Machine-learning estimates, not calculations

Task: estimate the ML-r²SCAN+rVV10 result for an iron monoboride (001) (Pnma)/zirconium(10-11) (P63/mmc) junction.
Answer: W_sep 4 J m-2

Task: estimate the ML-r²SCAN+rVV10 result for a lanthanum copper oxyselenide (102) (P4/nmm)/strontium hafnate (001) (Pnma) junction.
Answer: W_sep 1.1 J m-2